At the ML-r²SCAN level, Gd5Bi3O12 [Im-3m] shows a static permittivity of 24.
According to ML-r²SCAN, BaRbScS3 [P21/m, No. 11] has a static permittivity of 12.
At the ML-r²SCAN and r²SCAN+rVV10 level, HgZn3Te4 [Pmn21, No. 31] shows a static permittivity of 12.
At the ML-PBE0 level, Dy4O5S [P-3m1, No. 164] shows a static permittivity of 15.
At the ML-r²SCAN level, ScAlB3N5 [P1, No. 1] shows a static permittivity of 10.
At the ML-r²SCAN level, AgAl5Se8 [F-43m, No. 216] shows a static permittivity of 12.
According to ML-r²SCAN and HSE06, Ca2ScGaO5 [Ima2] has a static permittivity of 15.
According to ML-r²SCANh, AlCo3H4O8 [R3m] has a static permittivity of 8.
At the ML-r²SCAN+U and PBEsol+U level, Sc3Ga2Cu3Se5S3 [C2/m, No. 12] shows a static permittivity of 19.
According to ML-HSE, Ca2LaGa3HfSi2O14 [C2] has a static permittivity of 18.
According to ML-r²SCAN+U and HSE06, Cs2Zr3Al2V3F27 [Imma, No. 74] has a static permittivity of 7.
At the ML-r²SCAN and HSE06 level, Cu2NdRuO6 [C2/m] shows a static permittivity of 20.